compound; space group; method; predicted band-gap energy [eV]
MgCdVO4; Cmcm; ML-HSE06; 2.64
Na2Li3Ca2Mg3Cl15; Pm-3m; ML-HSE06; 6.48
Cs4NaLu2AgI12; P-3, #147; ML-HSE06; 3.92
CaY3Te4Br3; Cm, #8; ML-HSE06; 2.09
Ag3ScCl6; R-3, #148; ML-HSE06; 4.25
Ag2Ga2GeO6; C2/m, #12; ML-HSE06; 2.53
CdCoIO6; P312; ML-HSE06; 3.34
CsCdRhF6; Imma, #74; ML-HSE06; 3.40
YTi5Al3N2O13; C2/c, #15; ML-HSE06; 3.23
Ga2SiSb2S8; Cm, #8; ML-HSE06; 2.60
C16H11AgCl4O3; P-1; ML-HSE06; 3.46
La2Ce3N6; R-3c, #167; ML-HSEsol; 2.33
Ag2MgSiSe4; I-4, #82; ML-GW (G0W0 from r2SCAN); 2.47
Ba6EuCr(BO3)6; R-3; ML-HSE06; 2.74
NaBa2ReN4; P2_1/m, #11; ML-DD-RSH-CAM; 3.66
CrGe2TeS6; P-4m2, #115; ML-HSE06; 1.01
Ge2H8SbBr; P2_1/m, #11; ML-HSE06; 4.16
Ta4C2As; P6_3/mmc, #194; ML-HSE06; 0.00
Ca2ZnBi2; P3m1, #156; ML-HSE06; 0.00
Sr2MgFe3Sb4; P-4m2; ML-HSE06; 0.08
KRbLi2Mg2Te2O10; P-1; ML-HSE06; 4.38
Ti(TeO3)2; P2_1/c, #14; ML-HSE06; 4.04
C9H13Pt; P-1, #2; ML-HSE06; 3.34
Sr2TiGaSb5Pt3; P1, #1; ML-HSE06; 0.00
NbP; I41md; ML-HSE06; 0.00
Ba5Sb2O9(O2); C2/c; ML-HSE06; 4.47
C8H3F2NO; P2_12_12_1, #19; ML-HSE06; 3.90
Ba8Pt4O17; Cm, #8; ML-GW (G0W0 from r2SCAN); 1.83
Gd2MgO4; C2/m, #12; ML-DD-RSH-CAM with spin-orbit coupling; 6.40
BaAs2O6; P-31m, #162; ML-DD-r2SCANH with spin-orbit coupling; 7.14
RuAlSe2; Pna2_1, #33; ML-HSE06; 0.20
La24VAl7O48; Cm, #8; ML-HSE06; 3.12